Estimated by a model fitted to DFT

ML-estimated r²SCAN+rVV10 gives TbTe (100)/SnTe (110) (remark: this method failed a lab check: work of separation) a work of separation of 0.79 J/m².

ML-estimated r²SCAN+rVV10 gives TeO3 (01-12)/c-BN (100) a work of separation of 4.47 J/m².

ML-estimated r²SCAN+rVV10 predicts that P-4m2 AlGaAs2(100) [zincblende (110)] on P4/nmm ThOS(001) has a work of separation of 0.85 J/m².

ML-estimated r²SCAN+rVV10 predicts that Co (0001)/litharge-type PbO (001) (remark: this method failed a lab check: a work of adhesion's change between two substrates) has a work of separation of 1.04 J/m².

ML-estimated r²SCAN+rVV10 gives Bi (0001)/scheelite-type SrMoO4 (112) (remark: this method failed a lab check: a work of adhesion's change between two substrates) a work of separation of 0.34 J/m².

ML-estimated r²SCAN+rVV10 predicts that VFeSb (110)/YSF (10-10) has a work of separation of 1.45 J/m².

ML-estimated r²SCAN+rVV10 gives Pt3Ge (112)/YF3 (010) (remark: this method failed a lab check: work of separation) a work of separation of 0.38 J/m².

ML-estimated r²SCAN+rVV10 gives MoN (10-10)/Ba2MgWO6 (100) (remark: this method failed a lab check: work of separation) a work of separation of 2.17 J/m².

ML-estimated r²SCAN+rVV10 predicts that R-3m RbNdO2(0001) on I41/amd CaCrO4(100) has a work of separation of 0.65 J/m².

ML-estimated r²SCAN+rVV10 gives W5Si3 (101)/Si2N2O (100) (remark: this method failed a lab check: work of separation) a work of separation of 3.11 J/m².

ML-estimated r²SCAN+rVV10 gives VTc (111)/KTbS2 (0001) (remark: this method failed a lab check: work of separation) a work of separation of 0.52 J/m².

ML-estimated r²SCAN+rVV10 predicts that ThN (100)/Nd (0001) has a work of separation of 1.8 J/m².

ML-estimated r²SCAN+rVV10 predicts that P63/mmc Hf(10-10) on Pnma SrCaSi(100) (remark: this method failed a lab check: work of separation) has a work of separation of 1.73 J/m².

ML-estimated r²SCAN+rVV10 predicts that KF (100)/ZnAl2O4 (100) has a work of separation of 0.95 J/m².

ML-estimated r²SCAN+rVV10 gives K (110)/spinel-type MgAl2O4 (001) (remark: this method failed a lab check: a work of adhesion's change between two substrates) a work of separation of 0.34 J/m².

ML-estimated r²SCAN+rVV10 gives Ru (0001)/FeSi-type CoSi (001) (remark: this method has passed no lab check, and failed one on pairs that react) a work of separation of 4.36 J/m².

ML-estimated r²SCAN+rVV10 predicts that TaSi2 (10-11)/V2C (010) has a work of separation of 4.2 J/m².

ML-estimated r²SCAN+rVV10 predicts that P63/mmc NiSb(10-11) on P21/m ZrTe3(001) has a work of separation of 1.39 J/m².

ML-estimated r²SCAN+rVV10 predicts that KErTe2 (10-11)/Mg3Sb2 (10-11) has a work of separation of 0.58 J/m².

ML-estimated r²SCAN+rVV10 gives hexagonal Co (0001)/Ru (10-11) a work of separation of 5.04 J/m².

ML-estimated r²SCAN+rVV10 gives Ta2N (10-10)/BiI3 (01-12) (remark: this method failed a lab check: work of separation) a work of separation of 2.06 J/m².

ML-estimated r²SCAN+rVV10 gives Li (110)/X1 oxyorthosilicate-type La2SiO5 (100) (remark: this method failed a lab check: a work of adhesion's change between two substrates) a work of separation of 1.04 J/m².

ML-estimated r²SCAN+rVV10 predicts that Pm-3m PrB6(111) on P6/mmm AlB2(0001) has a work of separation of 2.46 J/m².

ML-estimated r²SCAN+rVV10 predicts that Im-3m Nb(111) on Fm-3m Pt(100) has a work of separation of 6.29 J/m².